1. a-Al2O3/Rh3Ir interface: ML-DFT (r2SCAN) (remark: a learned potential made the glass; this method failed a lab check) effective work function 4.85 eV
2. Zr3Si on amorphous SiO2: ML-DFT (r2SCAN) (remark: a learned potential made the glass; this method failed a lab check) effective work function 3.70 eV
3. a-Al2O3/Mn3Pb interface: ML-DFT (r2SCAN) (remark: a learned potential made the glass; this method failed a lab check) effective work function 4.37 eV
4. Sr3V on amorphous ZrO2: ML-DFT (r2SCAN) (remark: a learned potential made the glass; this method failed a lab check) effective work function 3.55 eV
5. a-SiO2/Mn3Ba interface: ML-DFT (r2SCAN) (remark: a learned potential made the glass; this method failed a lab check) effective work function 2.87 eV
6. a-ZrO2/crystalline MoWC2 interface: ML-DFT (r2SCAN) (remark: a learned potential made the glass; this method failed a lab check) effective work function 4.21 eV
7. crystalline TiTa on amorphous HfO2: ML-DFT (r2SCAN) (remark: a learned potential made the glass; this method failed a lab check) effective work function 3.69 eV
8. a-Al2O3/crystalline Mo3Ti interface: ML-DFT (r2SCAN) (remark: a learned potential made the glass; this method failed a lab check) effective work function 4.15 eV
9. TaZr on amorphous Al2O3: ML-DFT (r2SCAN) (remark: a learned potential made the glass; this method failed a lab check) effective work function 3.71 eV
10. Sb3Au on amorphous SiO2: ML-DFT (r2SCAN) (remark: a learned potential made the glass; this method failed a lab check) effective work function 4.31 eV
11. a-HfO2/Ni3Ga interface: ML-DFT (r2SCAN) (remark: a learned potential made the glass; this method failed a lab check) effective work function 4.17 eV
12. a-HfO2/PdTi interface, interfacial oxygen 7 nm⁻²: ML-DFT (r2SCAN) (remark: a learned potential made the glass; this method failed a lab check) effective work function 4.05 eV
13. a-ZrO2/crystalline NbC interface, interfacial oxygen 7 nm⁻²: ML-DFT (r2SCAN) (remark: a learned potential made the glass; this method failed a lab check) effective work function 4.03 eV
14. a-ZrO2/crystalline MoReN2 interface: ML-DFT (r2SCAN) (remark: a learned potential made the glass; this method failed a lab check) effective work function 4.08 eV
15. a-Al2O3/CuLu interface: ML-DFT (r2SCAN) (remark: a learned potential made the glass; this method failed a lab check) effective work function 3.42 eV
16. a-Al2O3/Bi3Ni interface, interfacial oxygen 7 nm⁻²: ML-DFT (r2SCAN) (remark: a learned potential made the glass; this method failed a lab check) effective work function 5.16 eV